Predictions of a model fitted to DFT

Ga0.25Al0.75As–GaP0.1875As0.8125 heterointerface on GaAs(001) / ML-HSE06 + SOC (remark: this method failed a lab check) / electron barrier from Al0.75Ga0.25As into GaAs0.8125P0.1875 -0.12 eV
Mg0.5Hg0.5Te–MgSe0.8125S0.1875 heterointerface on CdS0.1875Te0.8125(001) / ML-HSE06 + SOC (remark: this method failed a lab check) / electron barrier from Hg0.5Mg0.5Te into MgS0.1875Se0.8125 0.62 eV
Cd0.625Zn0.375Se–In0.125Ga0.875As0.1875Sb0.8125 heterointerface on InP(001) / ML-HSE06 + SOC (remark: this method failed a lab check) / electron barrier from Zn0.375Cd0.625Se into In0.125Ga0.875As0.1875Sb0.8125 0.45 eV
InAs0.125P0.875/Cd0.125Mg0.875Se on Zn0.25Cd0.75Se(001) / ML-HSE06 + SOC (remark: this method failed a lab check) / electron barrier from InAs0.125P0.875 into Cd0.125Mg0.875Se 0.73 eV
InP–In0.5Al0.4375Ga0.0625As0.875Sb0.125 heterointerface on In0.875Al0.125As(001) / ML-HSE06 + SOC (remark: this method failed a lab check) / electron barrier from InP into In0.5Al0.4375Ga0.0625As0.875Sb0.125 0.09 eV
Cd0.5625Zn0.4375Se–Al0.5625In0.4375As heterointerface on InP(001) / ML-HSE06 + SOC (remark: this method failed a lab check) / electron barrier from Zn0.4375Cd0.5625Se into In0.4375Al0.5625As 0.46 eV
MgSe0.8125S0.1875–Al0.125Ga0.875As0.75Sb0.25 heterointerface on GaAs0.9375P0.0625(001) / ML-HSE06 + SOC (remark: this method failed a lab check) / electron barrier from MgS0.1875Se0.8125 into Al0.125Ga0.875As0.75Sb0.25 -0.19 eV
Ga0.875Al0.125Sb–Mg0.3125Zn0.6875Te heterointerface on GaSb(001) / ML-HSE06 + SOC (remark: this method failed a lab check) / electron barrier from Al0.125Ga0.875Sb into Zn0.6875Mg0.3125Te 0.54 eV
Al0.9375Ga0.0625As0.3125Sb0.6875–InP0.75As0.25 heterointerface on GaSb(001) / ML-HSE06 + SOC (remark: this method failed a lab check) / electron barrier from Al0.9375Ga0.0625As0.3125Sb0.6875 into InAs0.25P0.75 -0.86 eV
In0.75Al0.25As0.5P0.5–InAs heterointerface on InAs0.375P0.625(001) / ML-HSE06 + SOC (remark: this method failed a lab check) / electron barrier from In0.75Al0.25As0.5P0.5 into InAs -0.57 eV
GaSb0.3125As0.6875–GaSb0.125As0.875 heterointerface on InP(001) / ML-HSE06 + SOC (remark: this method failed a lab check) / electron barrier from GaAs0.6875Sb0.3125 into GaAs0.875Sb0.125 -0.11 eV
Hg0.3125Zn0.375Cd0.3125S–AlP0.3125As0.6875 heterointerface on ZnSe(001) / ML-HSE06 + SOC (remark: this method failed a lab check) / electron barrier from Hg0.3125Zn0.375Cd0.3125S into AlAs0.6875P0.3125 0.81 eV
Al0.3125In0.6875P–ZnTe heterointerface on AlSb(001) / ML-HSE06 + SOC (remark: this method failed a lab check) / electron barrier from In0.6875Al0.3125P into ZnTe 0.79 eV
AlP0.5625As0.4375–GaAs heterointerface on ZnS0.5Te0.5(110) / ML-HSE06 + SOC (remark: this method failed a lab check) / electron barrier from AlAs0.4375P0.5625 into GaAs -0.12 eV
Ga0.875In0.125P–Al0.375Ga0.625P0.5Sb0.5 heterointerface on GaAs(110) / ML-HSE06 + SOC (remark: this method failed a lab check) / electron barrier from In0.125Ga0.875P into Al0.375Ga0.625P0.5Sb0.5 -0.13 eV
InAs–In0.5Al0.5As0.75Sb0.25 heterointerface on InP(001) / ML-HSE06 + SOC (remark: this method failed a lab check) / electron barrier from InAs into In0.5Al0.5As0.75Sb0.25 0.76 eV